## amorphous Ge33Si17Te45Sb5
ML-r²SCAN+rVV10 results
remark: a learned potential made the glass
Young's modulus: 30.0 GPa

## Mg2IrFe9 [P4/mmm, tetragonal]
ML-r²SCAN results
plasma frequency: 4.25 eV

## NaMg2Ge2As5 [Pc, monoclinic]
ML-r²SCAN results
average linear thermal expansivity at T = 300 K: 11.3 ppm/°C

## P2Te2O9 [Cc], C on O's site
ML-r²SCAN with HSE06 band edges results
remark: further charges may be stable
charge-state transition level (0/1-) referenced to the VBM: 2.61 eV